Estimates, from a fitted model

For each compound: ML-estimated thermal conductivity λ [W/(m K)]; ML-estimated formation enthalpy [eV/atom]; ML-estimated Knoop hardness [GPa]
Tl<sub>3</sub>PS<sub>3</sub>, 0.451 -0.39 0.498
Al<sub>2</sub>Mn<sub>3</sub>Te<sub>6</sub>, 2.07 -0.57 1.73
CrOI0.01Cl0.99 (Pmmn), 10.7 -1.94 5.3
BaNd1.7Y0.3ZnS5, 0.90 -2.10 3.35
Zn<sub>3</sub>CaKP<sub>3</sub>, 2.78 -0.69 4.36
Nb3CoSe6, 2.35 -0.91 4.75
TaK<sub>2</sub>O<sub>2</sub>F<sub>3</sub>, 1.38 -3.12 2.05
Ca<sub>9</sub>PPt<sub>3</sub>N<sub>7</sub>, 2.16 -1.06 5.2
ZrNi<sub>6</sub>O<sub>8</sub>, 6.3 -1.71 8.0
GaCa<sub>3</sub>Na<sub>3</sub>As<sub>4</sub>, 1.60 -0.91 3.48
La<sub>3</sub>B<sub>10</sub>BrO<sub>19</sub>, 3.71 -3.01 8.2
MgSr<sub>2</sub>P<sub>2</sub>, 2.09 -1.18 4.43
Co<sub>0.22</sub>Al<sub>0.78</sub>Ho<sub>2</sub>, 1.46 -0.35 3.08
Ag<sub>1.24</sub>Cs<sub>0.75</sub>Te, 0.283 -0.65 0.69
Bi<sub>2</sub>In<sub>2</sub>HoNaSe<sub>8</sub>, 0.494 -0.82 1.46
Li<sub>0.7</sub>Ag<sub>0.3</sub>AlSe<sub>2</sub> (Pna2<sub>1</sub>), 1.11 -1.11 2.36
Ca<sub>1.19</sub>Nd<sub>0.81</sub>CoO<sub>4</sub>, 3.05 -2.71 7.3
TmKO<sub>2</sub>, 5.5 -3.14 4.00
Bi<sub>2</sub>AgZnYbS<sub>6</sub>, 0.75 -0.81 1.85
Sm3Fe5O12 (Ia-3d), 5.1 -2.55 11.2
Sc0.97Yb0.03LaO3, 4.32 -3.93 8.4
GdLuK<sub>2</sub>Cl<sub>8</sub>, 1.16 -2.51 0.85
Mn<sub>3</sub>Fe<sub>2</sub>Se<sub>6</sub>, 1.90 -0.61 1.85
Ba<sub>0.8</sub>Ca<sub>0.2</sub>Se<sub>3</sub> (P-42<sub>1</sub>m), 0.82 -1.20 1.76
Li<sub>0.2</sub>CdP<sub>1.8</sub>Sb<sub>0.2</sub>, 1.64 -0.24 4.19
Cd<sub>2</sub>O<sub>4</sub>Ge<sub>0.6</sub>Si<sub>0.4</sub>, 3.12 -1.85 5.7
Ba4Zr3O10 (Fmmm), 2.56 -3.59 7.6
indium(III) chloride, 1.69 -1.40 0.68
Te<sub>1.7</sub>O<sub>0.3</sub>Pd, 15.4 -0.36 2.26
Pd<sub>6</sub>Co<sub>2</sub>Zn<sub>11</sub>Eu<sub>4</sub>, 27.0 -0.52 3.43
Bi<sub>4</sub>NaF<sub>13</sub>, 0.74 -2.46 1.76
Si<sub>0.95</sub>Ni<sub>2</sub>B<sub>0.05</sub> (Pnma), 26.8 -0.47 7.1